Estimated by a model fitted to DFT

Formula; Method; Work of separation [J m⁻²]
film of L12 NbIr3(100) on orthorhombic MoP2(111); surrogate r2SCAN+rVV10; 4.29